| Crystal | Functional | Remark | Electron barrier from the first layer into the second [eV] |
|---|---|---|---|
| InGaAs (In content 25%)/AlAsSb (Sb content 18.75%) heterojunction, coherently strained to (001)-oriented GaP₀.₆₂₅Sb₀.₃₇₅ | ML-HSE06 + spin-orbit coupling | this method failed a lab check | 0.37 |